Estimates for ideal, clean interfaces

estimated r²SCAN+rVV10 gives Pm-3m ThTe(110) on P42/mnm RuO2(100) a work per unit area to separate the interface into two free surfaces of 4.8 J m-2.

estimated r²SCAN+rVV10 predicts that a cubic InSb(100)/chalcopyrite AgAlTe2(101) stack has a work per unit area to separate the interface into two free surfaces of 0.6 J m-2.

estimated r²SCAN+rVV10 gives a cubic ScNiSb(110)/rhombohedral InF3(10-14) stack a work per unit area to separate the interface into two free surfaces of 2.3 J m-2.

estimated r²SCAN+rVV10 gives a cubic TiIr3(111)/cubic InSb(100) stack (remark: this method failed a lab check: work of separation) a work per unit area to separate the interface into two free surfaces of 2.4 J m-2.

estimated r²SCAN+rVV10 gives a tetragonal W5Si3(100)/tetragonal Zr9S2(001) stack a work per unit area to separate the interface into two free surfaces of 4.2 J m-2.

estimated r²SCAN+rVV10 predicts that P4/mbm Hf3Si2(110) on Fddd RuGa2(111) (remark: this method failed a lab check: work of separation) has a work per unit area to separate the interface into two free surfaces of 3.6 J m-2.

estimated r²SCAN+rVV10 gives the CuAl2-structured W2B(101)/Ag(001) interface (remark: this method has passed no lab check, and failed one on pairs that react) a reversible work per unit area to separate the interface into two free surfaces of 3 J m-2.

estimated r²SCAN+rVV10 predicts that a TaN(11-20) (P-6m2)/tetragonal K2HgO2(110) stack (remark: this method failed a lab check: work of separation) has a work per unit area to separate the interface into two free surfaces of 3.6 J m-2.

estimated r²SCAN+rVV10 predicts that a hexagonal Zr(0001)/antifluorite Na2O(111) stack (remark: this method failed a lab check: work of separation) has a work per unit area to separate the interface into two free surfaces of 0.5 J m-2.

estimated r²SCAN+rVV10 gives an orthorhombic Cr3C2(001)/PuBr3-type DyCl3(001) stack (remark: this method failed a lab check: work of separation) a work per unit area to separate the interface into two free surfaces of 1 J m-2.

estimated r²SCAN+rVV10 gives a γ-Sr2GeSe4(010)/orthorhombic Y3TaO7(100) stack a work per unit area to separate the interface into two free surfaces of 1.4 J m-2.

estimated r²SCAN+rVV10 gives the SiC(10−10) (4H type)/Y(0001) interface (remark: this method failed its lab check) a reversible work per unit area to separate the interface into two free surfaces of 3.7 J m-2.